Approximate values from a learned model for real and hypothetical materials (not first-principles results).

Task: estimate the ML-r2SCAN result for Cu3NiSiS5 (P1, #1).
Answer: incompressibility 90 GPa

Q: What does ML-r2SCAN+rVV10 give for a neutral Mg vacancy defect in MgPdBi2 (I-42d, #122) (under magnesium-rich conditions)?
A: The E_f is 1.39 eV.

Q: What does ML-r2SCAN give for LaGa2Bi (P4/mmm)?
A: The estimated energy gap is 0.00 eV.

Q: What does ML-r2SCAN give for SrMg3Si4O12 (C2, #5)?
A: The isotropic average of the lattice thermal conductivity tensor at 300 K without isotopic disorder (phonon Boltzmann equation, r2SCAN meta-GGA) is 5.0 W/(m K).

Q: What does ML-r2SCAN+U give for Sc2CrSi2O8 (P21/c, #14)?
A: The incompressibility is 127 GPa.

Task: estimate the ML-r2SCAN result for the (001) facet of La3InO7 (Cmcm, #63) (from the bulk band edges).
Answer: valence band maximum below the vacuum level 5.48 eV

Q: What does ML-r2SCAN+U give for MnFe2CoNiPdCl12 (P42nm, #102) (for T = 300 K)?
A: The κ_L (isotopically pure) is 1.35 W/(m K).

Task: estimate the ML-r2SCAN result for RbBaYMo3S12 (C2, #5).
Answer: shear modulus 10.0 GPa

Task: estimate the ML-r2SCAN result for CaMgCu2NiSb2As2 (P-3m1, #164).
Answer: shear modulus 27.5 GPa

Task: estimate the ML-r2SCAN with HSE06 band edges result for a Ge vacancy defect in Zn2GeAs4 (Pnma, #62) (under the most favorable growth conditions for the defect) (remark: further charges may be stable).
Answer: formation energy for E_F in the middle of the band gap 1.73 eV

Task: estimate the ML-HSE06 result for a Zr self-interstitial in strontium zirconium trioxide (Pm-3m, #221) (remark: further charges may be stable).
Answer: (0/-) defect level above the top of the valence band 4.58 eV

Q: What does ML-HSE06 give for SrCrS(AsS4) (P21/m, #11)?
A: The estimated energy gap is 1.93 eV.

Task: estimate the ML-r2SCAN+rVV10 with HSE06 band edges result for P63/mcm Y5Ge3(0001) on R-3 Zn2SiO4(21-31) (remark: this method failed a lab check).
Answer: φ_Bn 0.55 eV

Task: estimate the ML-r2SCAN+rVV10 with HSE06 band edges result for a S-on-La antisite in La3Sc2AsS6 (Cmc21, #36) (remark: further charges may be stable).
Answer: (0/-) defect level above the top of the valence band 0.37 eV

Task: estimate the ML-r2SCAN, quasi-harmonic to first order result for nickel ditelluride (Pnnm, #58).
Answer: direction-averaged linear expansion coefficient α_L(300 K) computed with the r2SCAN functional 13.4 ppm/°C

Task: estimate the ML-r2SCAN result for SrIr3Si7 (R-3c).
Answer: E_form -0.63 eV atom⁻¹

Q: What does ML-r2SCAN give for TlAgMgF6 (P312, #149)?
A: The effective mass of a hole (m*_h) is 8.8 mₑ.

Task: estimate the ML-r2SCAN+rVV10 result for the (001) facet of SnAsP (P21, #4) (from the bulk band edges).
Answer: valence band maximum below the vacuum level 4.97 eV

Q: What does ML-r2SCAN give for SmNb2N4 (Pnma)?
A: The shear modulus is 129 GPa.

Q: What does ML-r2SCAN+rVV10 give for amorphous Zr48Hf44Mo8 oxide (remark: a learned potential made the glass)?
A: The formation energy E_f is -3.55 eV atom⁻¹.

Task: estimate the ML-r2SCAN+U result for FeTiV3O11 (R-3c, #167) (remark: without LO-TO splitting).
Answer: highest Γ-point phonon frequency 1024 1/cm

Task: estimate the ML-r2SCAN+rVV10 result for Pmmn Cu3Sn(001) on P213 RuSi(100) (remark: this method failed a lab check).
Answer: ideal work of separation 2.59 J m⁻²

Task: estimate the ML-r2SCAN result for Ca2AsCl (R-3m, #166).
Answer: static relative permittivity 12.7

Task: estimate the ML-HSE06 + spin-orbit coupling result for Al0.375Ga0.625As/ZnSe on GaAs(001) (remark: this method failed a lab check).
Answer: electron barrier from Al0.375Ga0.625As into ZnSe -0.26 eV